Estimates for ideal, clean interfaces

Task: estimate the ML-r2SCAN+rVV10 result for Pt₂Si(100) with a Na(110) overlayer.
Answer: work of separation 2 J/m²

Task: estimate the ML-r2SCAN+rVV10 result for NaI(110) with an InAs(110) overlayer.
Answer: work of separation 0.53 J/m²

Task: estimate the ML-r2SCAN+rVV10 result for Bi₂Ru₂O₇(110) with a NbSb₂(001) overlayer.
Answer: work of separation 3.17 J/m²

Q: What does ML-r2SCAN+rVV10 give for FeAl₆(100) with a Cr₂AlC(10-10) overlayer?
A: The work of separation is 2.14 J/m².

Q: What does ML-r2SCAN+rVV10 give for PtS₂(0001) with a cubic HfO₂(111) overlayer?
A: The work of separation is 0.61 J/m².

Q: What does ML-r2SCAN+rVV10 give for Pm-3m TbHg(100) on Pnma NiSi(001)?
A: The work of separation is 3.5 J/m².

Q: What does ML-r2SCAN+rVV10 give for BaMoO₄(112) with a NbAs(001) overlayer (remark: this method failed a lab check: work of separation)?
A: The work of separation is 1.9 J/m².

Task: estimate the ML-r2SCAN+rVV10 result for BaMgF₄(010) with a CuInSe₂(110) overlayer.
Answer: work of separation 0.52 J/m²

Q: What does ML-r2SCAN+rVV10 give for Fm-3m Li2O(111) on I4/mmm Ba2ZnN2(001)?
A: The work of separation is 0.73 J/m².

Q: What does ML-r2SCAN+rVV10 give for P-3m1 SiTe2(0001) on F-43m InSb(100) (remark: this method failed a lab check: work of separation)?
A: The work of separation is 0.39 J/m².

Task: estimate the ML-r2SCAN+rVV10 result for Ibam V6Si5(110) on Pnna BiTaO4(010) (remark: this method failed a lab check: work of separation).
Answer: work of separation 0.69 J/m²

Q: What does ML-r2SCAN+rVV10 give for Ca₂AsI(0001) with a V₆C₅(0001) overlayer (remark: this method failed a lab check: work of separation)?
A: The work of separation is 0.69 J/m².

Task: estimate the ML-r2SCAN+rVV10 result for TiGa₃(001) with a TiH₂(112) overlayer.
Answer: work of separation 2.35 J/m²

Task: estimate the ML-r2SCAN+rVV10 result for the interface between Nb(110) and rutile-type SnO₂(110) (remark: this method failed a lab check: a work of adhesion's change between two substrates).
Answer: work of separation 3.01 J/m²

Q: What does ML-r2SCAN+rVV10 give for P6/mmm NbB2(0001) on Ibam SiS2(100) (remark: this method failed a lab check: work of separation)?
A: The work of separation is 2.19 J/m².

Task: estimate the ML-r2SCAN+rVV10 result for LaInO₃(100) with a Bi₂Al₄O₉(100) overlayer.
Answer: work of separation 0.61 J/m²